Values estimated by a neural network for materials that may not exist (not calculations).

ML-r²SCAN+U run on NaCdNi2N6 (space group P21/c) finished: hole mass = 2.7 m_e
ML-DFT-r2SCAN run on Ge4Se9 (space group Pca21) finished: hole mass = 2.5 m_e